However they are worded, all statements below give machine-learned estimates of the named method's results, not calculations or measurements. Some random noise has been added.

Estimated interstitial detachment energy (cost of moving the added interstitial far from the cluster, all species neutral) for an interstitial Fe atom attached to the Sn4V cluster in germanium (surrogate HSE06): 1.7 eV.
Using surrogate HSE06, we find that the association energy (energy cost of separating the pair) for neutral defects for a Hf–Sb defect pair (HfSi–SbGe) in zinc-blende SiGe (F4̄3m, ordered alloy structure) is about 0.9 eV.
For the Ni-Cr pair (Ni_Ge–Cr_Ge) in Ge, we find the surrogate HSE06 binding energy (positive if they attract) (between neutral defects) to be 0.7 eV.
With the surrogate HSE06 functional, the binding energy of the complex for neutral defects (positive if bound) for a Pt substitutional paired with a F substitutional in diamond cubic Si (Fd-3m) works out to 2.2 eV.
Applied to α-Ge containing interstitial Zr attached to a vacancy whose nearest neighbours include three Ga, surrogate HSE06 gives the trapping energy (energy released when the neutral cluster binds one more neutral interstitial) as 2.7 eV.
The predicted trap binding energy (last interstitial only, all species neutral, positive if trapped) for the ZnV cluster in α-germanium with the Ti_i defect attached, using surrogate HSE06, is about 2.8 eV.
Note that the surrogate HSE06 binding energy of the complex (> 0 is attractive) for neutral pair from neutral constituents for a vacancy–Zn defect pair (V<sub>Ge</sub>–Zn<sub>Ge</sub>) in zinc-blende SiGe (alloy in an ordered configuration) is about 1.5 eV.
With surrogate HSE06, the pair binding energy (isolated defects minus complex) for neutral pair from neutral constituents for a tin–gold defect pair (Sn_Si–Au_i) in zinc-blende Si0.5Ge0.5 (F-43m, an ordered alloy) is 0.7 eV.
Here the binding energy (positive if they attract) (between neutral defects) for the v_Ge-Na_i associate in zinc-blende SiGe (F-43m, #216, ordered mixed crystal) is given by surrogate HSE06 as about 0.9 eV.
The surrogate HSE06 number for the attachment energy (one extra neutral interstitial joining a neutral cluster, positive if bound) of diamond-cubic germanium (Fd-3m, no. 227) containing S at an interstitial site attached to the vacancy-dopant cluster Sn3V is 2.5 eV.
The binding energy (positive if they attract) (between neutral defects) obtained with surrogate HSE06 for a palladium interstitial next to a substitutional germanium dopant in diamond cubic Si (Fd3̄m) is 0.18 eV.
If surrogate HSE06 is used for the defect in Si made by adding the Zr interstitial to a single Te2V defect (remark: all defects neutral), the resulting interstitial trapping energy is 2.0 eV.
Surrogate HSE06 puts the incremental binding energy (separate cluster and interstitial minus the combined complex, all neutral) for the complex formed when interstitial F joins the Sn3V complex in α-Ge at 1.7 eV.
Going by surrogate HSE06, the pairing energy (energy released on pairing) for neutral pair from neutral constituents for a hydrogen-for-germanium substitution adjacent to a cobalt interstitial (H_Ge–Co_i) in zinc blende Si0.5Ge0.5 (ordered alloy phase) should be 3.6 eV.
In surrogate HSE06, the incremental binding energy (separate cluster and interstitial minus the combined complex, all neutral) associated with interstitial C added to a complex of one vacancy and one B on adjoining lattice sites in elemental silicon is 5.59 eV.
For a system consisting of the Niᵢ-Mg(Ge) complex in diamond-cubic Ge, the surrogate HSE06 binding energy (positive if they attract) (between neutral defects) is 1.6 eV.
Within the surrogate HSE06 approximation, the total association energy (energy released when the vacancy and all dopants come together, all species neutral) for the vacancy-dopant cluster Al2BV in Si-I takes the value 3.3 eV.
Using surrogate HSE06, we find that the stepwise interstitial binding energy for interstitial S added to a dopant-vacancy complex of composition Mg3V in diamond-cubic Ge (Fd-3m) (remark: all defects neutral) is 5.06 eV.
